Estimates, from a fitted model

Columns: ML-estimated thermal conductivity [W/(cm K)]; ML-estimated Debye temperature [K]; ML-estimated elastic modulus [GPa]; ML-estimated volume per atom [Å^3]
Al3Ag3Te6P2Se5 | 0.0064 177 38.0 27.3
NaLiO | 0.063 631 100 11.00
Mg0.96Be0.04Se | 0.0316 348 89 21.0
AgB3O5 | 0.0351 428 81 10.40
Ba3P2Se7 | 0.0086 184 38.6 29.6
Pb2CeCu3O7 (space group Pmmm) | 0.0188 305 113 13.45
Ba4Te7 | 0.0111 163 39.8 39.2
NdDy3S6 (space group P2_1/m) | 0.0151 283 91 22.9
Ca2.49Fe0.51Al2Si3O12H0.28 | 0.0424 728 207 10.50
Ca2TiO4 | 0.0325 612 203 12.30
Br2.85Cl0.15P | 0.0075 119 12.1 32.7
Ba4RuO6 | 0.0153 291 101 17.21
Ga1.9Cr0.1O3 | 0.076 560 216 10.57
Zn0.93Mg0.07Se | 0.064 273 71 22.9
Ba0.66La0.001F2.34 | 0.0126 233 41.8 15.29
Na0.75Li0.25F | 0.083 510 77 11.44